1. glassy Si0.57La0.34Ti0.09O1.83: ML-r²SCAN (remark: a learned potential made the glass) estimated band gap (tail states included) 3.65 eV
2. Mn2 O4 Zr1 (C2/m, no. 12): ML-r²SCAN direction-averaged phonon thermal conductivity of the isotopically pure crystal at 300 K from the Boltzmann transport equation with r2SCAN 7.3 W m⁻¹ K⁻¹
3. Cl1 Pd1 (I41/amd, no. 141): ML-HSE electronic part of the relative permittivity (ε_el) 6.69
4. Ni (Fm-3m, no. 225), isolated Mg solute atom: ML-r²SCAN solution energy relative to the elemental solute -0.01 eV
5. interface of AlGaP (Al fraction 0.6875) with InAlAs (In fraction 0.75) on AlAs0.25P0.75(001): ML-HSE06+SOC (remark: this method failed a lab check) VBM of Al0.6875Ga0.3125P relative to In0.75Al0.25As -1.06 eV
6. In (I4/mmm), dilute Pd solute: ML-r²SCAN solution energy relative to the elemental solute -0.47 eV
7. DyHg3 (P63/mmc), (10-10) surface: ML-r²SCAN workfunction 4.07 eV
8. F10 Fe1 In1 Li3 Mn1 (P42nm, no. 102): ML-HSE estimated energy gap 3.27 eV
9. interface of PbZr0.5Sn0.5O3 with Ca0.5Pb0.5Zr0.5Hf0.5O3 on PbHf0.75Sn0.25O3(001): an ML model of a dielectric-dependent hybrid+SOC (remark: this method failed a lab check) VBM of PbZr0.5Sn0.5O3 relative to Ca0.5Pb0.5Zr0.5Hf0.5O3 -0.34 eV
10. Ag3 As1 S2 Te2 (C2, no. 5), C incorporated on the Te sublattice (CTe), at the defect's most favorable μ limit: ML-r2SCAN+rVV10 with HSE06 band edges (remark: further charges may be stable) E_form (E_F at midgap) 3.99 eV
11. crystalline Hf3TaC4/a-HfO2 interface: ML-r²SCAN (remark: a learned potential made the glass; this method failed a lab check) effective work function (EWF) 4.08 eV
12. Ge1 O28 Si7 Y8 (Cm, no. 8): ML-r²SCAN shear modulus 57 GPa
13. Ce1 Fe3 Ga4 O12 (P21/c, no. 14): ML-r2SCAN+U E_f -2.22 eV atom⁻¹
14. face-centered cubic Pd(100)/orthorhombic GdScO3(001): ML-r2SCAN+rVV10 with HSE06 band edges (remark: this method failed a lab check; 4f levels left out) barrier height Φ_Bn 3.79 eV
15. Ba1 O12 Sn4 Zn3 (I4mm, no. 107), neutral O-site vacancy (VO), O-rich growth conditions: ML-r²SCAN E_form 4.02 eV
16. Mg1 Ni1 O4 Pd1 Zn1 (Cm, no. 8), interchange of one Ni atom and one Zn atom, charge: 0: ML-r2SCAN+U E_f (close antisite pair) -0.02 eV